crystal, theory, contact potential [eV]
In(101)/NiAs(10-10) junction, ML-r2SCAN+rVV10, -1.10
Al(110)/WC(10-10) junction, ML-r2SCAN+rVV10, -1.34